All results below come from a machine-learned surrogate that estimates what the named method would give; none is a calculation or measurement. Some random noise has been added.

The ML-predicted HSE06 value of the neutral-pair binding energy (positive when the pair is more stable than its separate neutral parts) for a substitutional Be atom in the first coordination shell of Cu substituting for Si in silicon is 1.19 eV.
Here the pair stabilization energy (energy saved by combining two neutral defects into a neutral complex) for the Pt interstitial as a nearest neighbour of a single C atom replacing O in orthorhombic Si2N2O is given by ML-predicted HSE06 as about 5.0 eV.
We report the ML-predicted HSE06 pair binding strength (energy by which the neutral pair lies below its separate neutral constituents) for the first-neighbour pair formed by the Co_i defect and the W_i defect in silicon as 1.4 eV.
The value we adopt for the ML-predicted HSE06 association energy (energy released on pairing, with all species neutral) of the nearest-neighbour pair of the B interstitial and W substituting for Ge in Ge (Fd-3m) is 2.7 eV.
